Estimates, from a fitted model

Columns: ML-estimated incompressibility [GPa]; ML-estimated melting temperature T_m [K]
Pr3Co2O7 140, 1919
PdSe0.05B0.95F5 18, 609
Zn8Ni4Cu 120, 1138
Hf2GeC 190, 2594
Ga0.38Zr0.62F3.4 62, 1045
SmSbCl2O2 53, 1051
MgBr 28, 946
Li2Y3Fe2Sb3P2 62, 1431
Ga4C3 140, 1389
SFRO 170, 1838
NbPtCrO6 210, 1900
VSbCu2 110, 1209
Ba0.94Sr0.06TiO3 120, 1873
hexagonal Cu3Si6Al2O18 (No. 192) 110, 1701
Ca(MnSb3)4 57, 1012
Au0.26Pd0.74Te2 62, 966
Co7N3 220, 1253
SnTeO4 47, 1182
TeAs2 46, 787
BaCuS2 51, 1325
CeIn2Sb3 56, 1112
Ni2GeO5 160, 1562
Sr2CaMn2Se2O2 60, 1689
AsLiNiO4 100, 1519